Formula & Symmetry & Theory & Estimated direct gap Eg^dir [eV] \\
\hline
Ge14SiO30 & P-42m, No. 111 & ML-r2SCAN meta-GGA & 2.8 \\